Output of a DFT surrogate

According to ML-r2SCAN meta-GGA, MgAlTeN (space group Pca21) has a largest clamped film e31f of 0.4 C/m².
According to ML-r2SCAN meta-GGA, orthorhombic Y3GaO6 (space group #36) has a largest clamped film e31f of 0.4 C/m².
According to ML-r2SCAN+rVV10 and r2SCAN, monoclinic SnSbCS4 (space group #4) has a largest clamped film e31f of 0.29 C/m².
According to ML-r2SCAN+rVV10 and r2SCAN, chalcopyrite MgSnSb2 has a largest clamped film e31f of 0.05 C/m².
According to ML-r2SCAN meta-GGA, tetragonal Ba3Co9Al4O16F4 (space group #89) has a largest clamped film e31f of 0.09 C/m².
At the ML-r2SCAN meta-GGA level, cubic ReSeS (rhenium sulfide selenide) (space group #216) shows a largest clamped film e31f of 0.06 C/m².
According to ML-r2SCAN meta-GGA, Ca3Mg9Cd2Se3S11 (space group Pna21) has a largest clamped film e31f of 0.4 C/m².
According to ML-r2SCAN meta-GGA, orthorhombic Ca2Ta2O7 (calcium pyrotantalate) (space group #36) has a largest clamped film e31f of 2.0 C/m².